HfPoO$_4$ in P$\bar{1}$, #2, neutral Hf-site vacancy, μ_Hf at the Hf-rich limit; ML-r2SCAN; defect formation enthalpy ΔH$_f$ 14.52 eV